# Estimates from a network trained on simulations for real and hypothetical materials (not simulated directly)

[ML-r²SCAN] CsNaH2 (space group P4/nmm): formation energy = -0.3 eV/atom